Estimated by a model fitted to DFT

formula	theory	remark	result
I4/mcm Zr2Si(001) on P63/mmc WS2(0001)	ML-estimated r2SCAN+rVV10	this method failed a lab check: work of separation	work per unit area to separate the interface into two free surfaces 1.74 J/m^2
Ce(001) on TaN(11−20) (ε-TaN structure)	ML-estimated r2SCAN+rVV10	this method has passed no lab check, and failed one on pairs that react	reversible work per unit area to separate the interface into two free surfaces 3.03 J/m^2